Estimated by a model fitted to DFT

estimated r2SCAN run on TaC (Fm3̄m), migration of the Zn(Ta)–V(Ta) pair, rock-salt finished: migration barrier = 4.22 eV